Surrogate-model predictions

At the ML-HSE06 level, substitutional Fe on the Al site with Ba occupying one Al site as its nearest neighbour in sapphire (Al2O3) shows a binding energy (attraction positive) for Ba_Al(0) + Fe_Al(0) → Ba_Al–Fe_Al(0) of 0.92 eV.